Machine-learning estimates, not calculations

| Formula | Space group | System | Functional | Migration barrier [eV] |
|---|---|---|---|---|
| BAs | F-43m | Mn migration by the interstitial mechanism, zinc-blende, charge +1 | ML-estimated r2SCAN meta-GGA | 2.01 |
| rhombohedral LiTaO3 | R3c | beryllium hopping between interstitial positions, rhombohedral, charge state +2 | ML-predicted r2SCAN meta-GGA | 1 |
| cubic CdTe | F-43m | molybdenum hopping between interstitial positions, zinc-blende, charge state +2 | ML-r2SCAN meta-GGA | 0.97 |
| cubic ZnSe | F-43m | vacancy-mediated yttrium diffusion on the zinc sublattice, zinc-blende, charge state -1 | surrogate r2SCAN meta-GGA | 1.68 |
| cubic ZnTe | F-43m | helium hopping between interstitial positions, zinc-blende, charge state 0 | ML-r2SCAN meta-GGA | 0.68 |
| cubic AlAs | F-43m | germanium hopping between interstitial positions, zinc-blende, charge state +2 | ML-estimated r2SCAN meta-GGA | 1.41 |
| tetragonal TiO2 | I4_1/amd | tantalum hopping between interstitial positions, anatase, charge state +2 | estimated r2SCAN meta-GGA | 1.63 |
| orthorhombic HfO2 | Pca2_1 | palladium hopping between interstitial positions, polar orthorhombic, charge state +2 | ML-predicted r2SCAN meta-GGA | 2.13 |
| hexagonal SiC | P6_3mc | titanium hopping between interstitial positions, 4H, charge state 0 | ML-r2SCAN meta-GGA | 2.73 |
| orthorhombic Si2N2O | Cmc2_1 | chromium hopping between interstitial positions, orthorhombic, charge state +3 | surrogate r2SCAN meta-GGA | 0.75 |
| rhombohedral YOF | R-3m | gold hopping between interstitial positions, rhombohedral, charge state -1 | ML-estimated HSE06 hybrid DFT | 1.41 |
| hexagonal BN | P6_3/mmc | ruthenium hopping between interstitial positions, hexagonal, charge state +3 | ML-r2SCAN meta-GGA | 0.95 |